Bi1.95Sb0.05S3 / ML-estimated electron effective mass / 0.258 m₀
CrCuTe2 / ML-estimated electron effective mass / 1.14 m₀